Predictions of a model fitted to DFT for known or invented materials.

With ML-r2SCAN+rVV10, we obtain for a monoclinic In2Se5(20-1) slab (C2/m) a valence band maximum below the vacuum level of 5.58 eV.
With ML-r2SCAN, we obtain for a cubic Ge9SSi6(100) slab (F-43m) a valence band maximum below the vacuum level of 4.90 eV.
With ML-r2SCAN, we obtain for a monoclinic ordered PbAl0.5In1.5S4(001) slab (C2/m) a valence band maximum below the vacuum level of 5.32 eV.
With ML-r2SCAN, we obtain for an orthorhombic AsCdLi(021) slab (Pbca) a valence band maximum below the vacuum level of 4.02 eV.
With ML-r2SCAN, we obtain for a hexagonal Br3Ca3CuGeS4(10-10) slab (P6_3) a valence band maximum below the vacuum level of 5.65 eV.
Calculations on a monoclinic CaTe4Y2(20-3) slab (C2/m) with ML-r2SCAN+rVV10 yield a valence band maximum below the vacuum level of 5.37 eV.
Calculations on a rhombohedral Ag3As2K3(20-25) slab (R-3m) with ML-r2SCAN+rVV10 yield a valence band maximum below the vacuum level of 2.93 eV.
With ML-r2SCAN, we obtain for a monoclinic NaNd2O6Ru(100) slab (P2_1/c) (remark: 4f levels left out) a valence band maximum below the vacuum level of 3.83 eV.
With ML-r2SCAN+rVV10, we obtain for an orthorhombic AsBiS3(100) slab (Pnma) a valence band maximum below the vacuum level of 5.65 eV.
Calculations on the (001) surface of Cs2LiTeF (Imma) with ML-r2SCAN yield a valence band maximum below the vacuum level of 2.69 eV.
Calculations on the (120) surface of RbY4MgTlSi2Br10 (P1) with ML-r2SCAN yield a valence band maximum below the vacuum level of 4.32 eV.
With ML-r2SCAN+rVV10, we obtain for the (20-21) surface of WMoTe2Se2 (P-6m2) a valence band maximum below the vacuum level of 4.91 eV.
With ML-r2SCAN+rVV10, we obtain for a tetragonal BaHfS2Se(001) slab (P4/mmm) a valence band maximum below the vacuum level of 5.11 eV.
Calculations on a triclinic B6Nb2O18Sc3V(100) slab (P-1) with ML-r2SCAN yield a valence band maximum below the vacuum level of 3.80 eV.
With ML-r2SCAN+rVV10, we obtain for a monoclinic AgGaMgSe3(010) slab (Cc) a valence band maximum below the vacuum level of 5.96 eV.
With ML-r2SCAN+U, we obtain for the (110) surface of PdMnTe4O10 (P42/nbc) a valence band maximum below the vacuum level of 5.41 eV.
Calculations on a tetragonal GeHgK2Te4(001) slab (I-42m) with ML-r2SCAN yield a valence band maximum below the vacuum level of 4.51 eV.
With ML-r2SCAN, we obtain for the (001) surface of BaAg2HfSe4 (I222) a valence band maximum below the vacuum level of 5.39 eV.
With ML-r2SCAN, we obtain for an orthorhombic AsIrO3(010) slab (Pnma) a valence band maximum below the vacuum level of 4.72 eV.
Calculations on an orthorhombic AlHS2(100) slab (Pna2_1) with ML-PBEsol yield a valence band maximum below the vacuum level of 6.66 eV.
With ML-r2SCAN, we obtain for a monoclinic NO4Tl(001) slab (P2_1/c) a valence band maximum below the vacuum level of 8.17 eV.
With ML-r2SCAN, we obtain for an orthorhombic GeHg14Mg9S32(110) slab (Cmm2) a valence band maximum below the vacuum level of 5.70 eV.
With ML-r2SCAN, we obtain for a monoclinic CsGaO8S2(001) slab (C2/m) a valence band maximum below the vacuum level of 5.32 eV.
With ML-r2SCAN+rVV10, we obtain for a rhombohedral HNaSeZn(0001) slab (R-3m) a valence band maximum below the vacuum level of 3.63 eV.
With ML-r2SCAN, we obtain for a rhombohedral C3Sc3Y(0001) slab (R3c) a valence band maximum below the vacuum level of 2.79 eV.
With ML-r2SCAN+rVV10, we obtain for the (11-21) surface of Li2Ag4Ca7Si4Se14 (P-3m1) a valence band maximum below the vacuum level of 4.53 eV.
With ML-r2SCAN, we obtain for a monoclinic Ge2O7Si2(010) slab (P2_1) a valence band maximum below the vacuum level of 6.97 eV.
Calculations on a trigonal Gd4O7Pd(10-10) slab (P3_1) with ML-r2SCAN yield a valence band maximum below the vacuum level of 4.66 eV.
Calculations on the (10-12) surface of ScAsO3 (P6322) with ML-r2SCAN yield a valence band maximum below the vacuum level of 5.87 eV.
Calculations on a hexagonal AlBa2O6V(11-22) slab (P6_3/mmc) with ML-r2SCAN yield a valence band maximum below the vacuum level of 4.88 eV.
Calculations on the (110) surface of BaCa2N2 (Pbcn) with ML-r2SCAN+U yield a valence band maximum below the vacuum level of 2.03 eV.
Calculations on the (011) surface of NaAgSiF6 (Pnma) with ML-r2SCAN yield a valence band maximum below the vacuum level of 6.57 eV.